Machine-learning estimates, not calculations

| formula | functional | remark | work of separation [J/m²] |
|---|---|---|---|
| Cu2CdGeTe4(001) (I-42m)/In4Se3(010) (Pnnm) stack | ML-predicted r²SCAN+rVV10 | - | 0.28 |
| In(110) (I4/mmm)/Zr3Te(110) (I-4) stack | ML-predicted r²SCAN+rVV10 | - | 2.93 |
| IrP3(100) (Im-3)/SnF4(001) (I4/mmm) stack | ML-predicted r²SCAN+rVV10 | - | 0.28 |
| LaCu2(10-11) (P6/mmm)/MnPd(110) (P4/mmm) stack | ML-predicted r²SCAN+rVV10 | - | 2.58 |
| Rh(100) (Fm-3m)/Ga(001) (Cmce) stack | ML-predicted r²SCAN+rVV10 | - | 4.33 |
| P63/mmc Hf(10-11) on Pnma PtGe(011) | ML-predicted r²SCAN+rVV10 | - | 3.66 |
| Cu(111) (Fm-3m)/TaGe2(10-10) (P6_222) stack | ML-predicted r²SCAN+rVV10 | - | 2.74 |
| TbMg(110) (Pm-3m)/TaN(10-11) (P-62m) stack | ML-predicted r²SCAN+rVV10 | - | 2.72 |
| Fm-3m CoSi2(111) on F-43m BP(111)B | ML-predicted r²SCAN+rVV10 | this method failed a lab check: work of separation | 2.33 |
| TaO2(101) (P4_2/mnm)/PtCoO2(0001) (R-3m) stack | ML-predicted r²SCAN+rVV10 | - | 4.96 |
| TiGe2(111) (Fddd)/CdP2(010) (Pna2_1) stack | ML-predicted r²SCAN+rVV10 | this method failed a lab check: work of separation | 0.94 |
| LaPt2(110) (Fd-3m)/BaMoO3(110) (Pm-3m) stack | ML-predicted r²SCAN+rVV10 | - | 1.89 |
| ScAs(100) (Fm-3m)/VFeSb(100) (F-43m) stack | ML-predicted r²SCAN+rVV10 | this method failed a lab check: work of separation | 2.65 |
| As2Se3(010) (P2_1/c)/InS(010) (Pnnm) stack | ML-predicted r²SCAN+rVV10 | - | 0.27 |
| Ga(010) bonded to CoSi2(111) | ML-predicted r²SCAN+rVV10 | this method has passed no lab check, and failed one on pairs that react | 2.57 |
| Cmcm NiB(111) on C2/m Ni3Sn4(100) | ML-predicted r²SCAN+rVV10 | - | 2.71 |
| Au(111) (Fm-3m)/Cu2CdSnTe4(101) (I-42m) stack | ML-predicted r²SCAN+rVV10 | this method failed a lab check: work of separation | 1.17 |
| Hf(0001) bonded to diamond-structured C(001) | ML-predicted r²SCAN+rVV10 | this method failed its lab check | 4.61 |
| AlB2(0001) (P6/mmm)/RbPrSe2(0001) (R-3m) stack | ML-predicted r²SCAN+rVV10 | this method failed a lab check: work of separation | 0.4 |
| I4/mmm Hf3Te2(001) on I41/amd CaCrO4(101) | ML-predicted r²SCAN+rVV10 | this method failed a lab check: work of separation | 0.33 |
| As(0001) (R-3m)/K2S(111) (Fm-3m) stack | ML-predicted r²SCAN+rVV10 | this method failed a lab check: work of separation | 0.27 |
| Mg(10-11) (P6_3/mmc)/PtGe(001) (Pnma) stack | ML-predicted r²SCAN+rVV10 | - | 2.21 |
| MoP(0001) (P-6m2)/BiO2(100) (C2/c) stack | ML-predicted r²SCAN+rVV10 | this method failed a lab check: work of separation | 3.73 |
| Cu(001) on KMgF3(110) (cubic perovskite structure) | ML-predicted r²SCAN+rVV10 | this method failed a lab check: a work of adhesion's change between two substrates | 0.53 |